Estimates, from a fitted model

# ML-estimated unit-cell parameter a [Angstrom]; ML-estimated bulk modulus [GPa]; ML-estimated Debye characteristic temperature [kelvin]; ML-estimated formation enthalpy [eV per atom]
Ta2Se2O9 (P41212): 6.74, 48.8, 292, -2.06
Nd2Tc2S7 (Fd-3m): 10.06, 93, 329, -1.40
CsAg4S3 (P4/mmm): 4.621, 36.8, 163, -0.42
MnAlInS4 (I-4): 5.701, 42.0, 277, -1.04
Ni7Ge13 (R-3m): 5.170, 125, 310, -0.20
GdLiSe2 (R-3m): 4.134, 42.4, 237, -1.89
MnRh4Au (F-43m): 4.829, 204, 323, -0.11
LiBrO2 (P42/ncm): 4.908, 24.5, 239, -0.84
Ta3Cu2TeS6 (P-62m): 5.916, 69, 227, -0.90
SrRu0.9Fe0.1O3 (P63/mmc): 4.972, 170, 403, -2.10
Li0.05Cu0.01Bi2Te2S0.95 (R-3m): 4.217, 38.5, 163, -0.24
GdGaZn2 (Fm-3m): 6.51, 74, 273, -0.49
Ca0.3Y0.24F2.7 (Fm-3m): 8.38, 24.4, 262, -2.37
NiAgEu (P-62m): 6.233, 59, 195, -0.21
Ce3CoIn11 (P4/mmm): 4.668, 65, 205, -0.44
KEu(FeSb)4 (P4/mmm): 4.240, 42.3, 213, -0.33